Estimates from a network trained on simulations for possibly hypothetical materials:

| Crystal | Symmetry | Functional | K_0 [GPa] |
|---|---|---|---|
| rhombohedral CuPbCoO3 | R3m | ML-r2SCAN+U | 108 |
| tetragonal MnNi4Be2Ga | P4/mmm | ML-r²SCAN | 179 |